Estimates, from a fitted model

Columns: ML-estimated Debye temperature [K]; ML-estimated volume per atom V₀ [Å³]; ML-estimated modulus of compression [GPa]
PrRh2La 179, 22.8, 78
Eu3Al4Ni4 283, 19.08, 69
Co1.27Ni1.73V2O8 491, 10.95, 120
YB2Ir2C (I4/mmm, tetragonal) 343, 12.44, 240
CsCo2As2 (I4/mmm, tetragonal) 246, 21.6, 46
TaTe0.12Se1.88 193, 22.2, 48
Tl2CdI4 (I-4, tetragonal) 95.2, 39.1, 13
Sm0.06Yb0.94TlCu4 241, 15.67, 100
GdNiGe 285, 18.14, 100
Hf3P4 351, 17.40, 130
Sr2CuTe0.16W0.84O6 366, 12.40, 140
Nb7Cr3B8 (P6/mmm, hexagonal) 724, 11.10, 270
As2Y 312, 21.8, 76
antimony(V) bromide (SbBr5) 107, 36.6, 7.8
HfPtSb 223, 19.40, 150
ErSi3 412, 17.14, 100
Ca3.42Yb0.58Bi3 175, 31.9, 40
Zr2GaC 472, 16.67, 140
Zr4Ru2O 262, 16.90, 180
YCo4Si12 632, 13.83, 150
Pt7Nb3 (I-43m, cubic) 300, 15.65, 260
Ce2Fe3Si5 416, 15.96, 120
Sr2MnCu2As2O2 252, 16.75, 69
AlAsSe3 190, 25.3, 23
TbCu2AgTe4 168, 25.2, 48
Nb3Co 399, 16.14, 210
PrAs4Rh6 (P-6m2) 312, 15.68, 170
Te1.94Co2Sn1.06 216, 20.4, 55
CoSiTe3 206, 25.7, 37
Al2Pb 211, 23.2, 52
Ba0.85Ir4P0.06As11.94 306, 19.03, 140
GdPt2Pd5 258, 16.05, 170